Approximate values from a learned model for materials that may not exist

## ScTi2Pt5 [I4/mmm]
ML-r2SCAN, from the Fermi surface results
average Drude plasma frequency: 3.37 eV

## ZnBiSb2Au10 [Cmme, No. 67]
ML-r²SCAN results
bare plasma frequency ωpl: 4.88 eV

## SmCuIn [P-62m, No. 189]
ML-r²SCAN results
bare plasma frequency ωpl: 3.27 eV

## RbNa2Sn2Au2O4 [Pmmn, No. 59]
ML-r²SCAN results
bare plasma frequency ωpl: 2.47 eV

## Pd3Au2In2 [R-3m, No. 166]
ML-r²SCAN results
bare plasma frequency ωpl: 6.70 eV

## BaPdAu2Ga [P4/mmm, No. 123]
ML-r²SCAN results
bare plasma frequency ωpl: 4.65 eV

## DyZnCuSb4Pt [P-3m1]
ML-r²SCAN results
bare plasma frequency ωpl: 4.06 eV

## BaSrMg2Pd [R3m, No. 160]
ML-r²SCAN results
bare plasma frequency ωpl: 3.27 eV

## InGa5Sn4 [P4/mmm, No. 123]
ML-r²SCAN results
bare plasma frequency ωpl: 9.47 eV

## Y4ZrAl2Cu32Pd [R3m, No. 160]
ML-r²SCAN results
bare plasma frequency ωpl: 3.44 eV

## Ti11IrB24 [R-3m, No. 166]
ML-r²SCAN results
bare plasma frequency ωpl: 3.42 eV

## BaLaIn2 [Fm-3m, No. 225]
ML-r²SCAN results
bare plasma frequency ωpl: 4.04 eV

## Ba3Mg3Al3Pd2 [Pmma]
ML-r²SCAN results
bare plasma frequency ωpl: 2.69 eV

## Ca3YZr2As6 [C2/m, No. 12]
ML-r²SCAN results
bare plasma frequency ωpl: 2.66 eV

## La2Ag2SnSi [P3m1, No. 156]
ML-r²SCAN results
bare plasma frequency ωpl: 1.16 eV

## Ba6IrPtAg2 [R3, No. 146]
ML-r²SCAN results
bare plasma frequency ωpl: 1.94 eV

## CaNi2Al3 [Cmcm, No. 63]
ML-r²SCAN results
bare plasma frequency ωpl: 3.59 eV

## Hf4Zr2Cr7Co4 [P4/mmm]
ML-r²SCAN results
bare plasma frequency ωpl: 2.77 eV

## Cr2Ga4CoIr8 [R-3m, No. 166]
ML-r²SCAN results
bare plasma frequency ωpl: 2.98 eV

## YRh2MgGa4 [R-3m, No. 166]
ML-r²SCAN results
bare plasma frequency ωpl: 4.86 eV

## Be7ZnCd24Pd4Pt28 [Im-3m]
ML-r2SCAN, from the Fermi surface results
average Drude plasma frequency: 4.83 eV

## Ag2IrBr2Cl4 [I4/mmm, No. 139]
ML-r2SCAN+rVV10 results
bare plasma frequency ωpl: 1.62 eV

## FeAuIrAl [F-43m, No. 216]
ML-r²SCAN results
bare plasma frequency ωpl: 5.64 eV

## Sm4Mg3AlPt4 [P2/m, No. 10]
ML-r²SCAN results
bare plasma frequency ωpl: 3.04 eV

## CaPdIn2 [Pc]
ML-r2SCAN, from the Fermi surface results
average Drude plasma frequency: 4.04 eV

## Pd5Si8 [R3m, No. 160]
ML-r²SCAN results
bare plasma frequency ωpl: 4.17 eV

## LaAg2SnGe [I4mm, No. 107]
ML-r²SCAN results
bare plasma frequency ωpl: 4.17 eV

## ScRu2Al [P4/mmm, No. 123]
ML-r²SCAN results
bare plasma frequency ωpl: 6.09 eV

## Ni5Ga [Cmmm, No. 65]
ML-r²SCAN results
bare plasma frequency ωpl: 4.92 eV

## MgNiPtIn [F-43m]
ML-r²SCAN results
bare plasma frequency ωpl: 6.96 eV

## Ba3Ca2Al6PdAu8 [Immm, No. 71]
ML-r²SCAN results
bare plasma frequency ωpl: 3.65 eV

## Hf2Sc6V4Co2Pb5 [C2]
ML-r²SCAN results
bare plasma frequency ωpl: 1.11 eV